# Output of a DFT surrogate for materials that may not exist

Formula, Space group, Case, Functional, Remark, E_form (EF at midgap) [eV]
cubic OTe7Zn8, #216, "O(Te) center, in the growth that favours it most", ML-r²SCAN with HSE06 band edges, further charges may be stable, 0.93